Surrogate-model predictions

crystal & case & method & E$_{b}$ (Cd$_{\mathrm{Si}}$[-2] + Nb$_{\mathrm{Si}}$[+1] → (Cd$_{\mathrm{Si}}$–Nb$_{\mathrm{Si}}$)[-1], positive means attraction) [eV] \\
\hline
4H-SiC & Cd$_{\mathrm{Si}}$–Nb$_{\mathrm{Si}}$ complex & surrogate HSE06 & 1.27 \\